* trigonal Sr3ZnTa2O9 [No. 164]: ML-r2SCAN+rVV10 bulk modulus K 167 GPa
* Mg5InAl2 [I4/mcm]: ML-DFT-r2SCAN plasma energy ħω_p 5.47 eV